Neural-network predictions for materials that may not exist (not first-principles results).

With ML-DFT (r2SCAN), we obtain for an IrSn contact on ZnS (110) an interface energy of 1.09 J/m².

With ML-DFT (r2SCAN), we obtain for an InP3 contact on 4H-SiC (0001) an interface energy of 1.66 J/m².

With ML-DFT (r2SCAN), we obtain for Au2Pb on BP(110) an interface energy of 1.51 J/m².

With ML-DFT (r2SCAN), we obtain for a Gd3Si5 contact on AlP (001) an interface energy of 0.27 J/m².